Crystal & Symmetry & Functional & Mean of the two principal surface stresses (tension positive) [N/m] \\
\hline
(001)-oriented tetragonal Ba$_2$NiWO$_6$ surface & I4/mmm, No. 139 & ML-r²SCAN & 1.61 \\
(010)-oriented orthorhombic MgCdAs$_4$ surface & F222, No. 22 & ML-r²SCAN & 0.29 \\